crystal, method, remark, electron injection barrier [eV]
LaZn5/AlGaSb2(001) interface, ML-r2SCAN with HSE06 band edges, this method failed a lab check, 0.27
IrSn/GaP(110) interface, ML-r2SCAN with HSE06 band edges, this method failed a lab check, 1.36